According to ML-r2SCAN+rVV10, MoTe2 monolayer on an AuAl2 (111) electrode has a unrelaxed work of separation of 0.63 J/m².
At the ML-DFT (r2SCAN) level, As2 Fe3 (space group P-3m1) shows an estimated band gap of 0.00 eV.
According to ML-hybrid DFT (HSE06), C replacing N in Ga3 N3 O1 Zn1 (space group P1) (remark: further charges may be stable) has a transition level above valence band (0/-1) of 0.80 eV.
According to ML-hybrid DFT (HSE06), amorphous Si–Mg–Y–Ti–O (18.5 at.% Si, 10.2 at.% Mg, 6 at.% Y, 3 at.% Ti and 62.3 at.% O) (remark: a learned potential made the glass) has an estimated gap with tail states of 4.74 eV.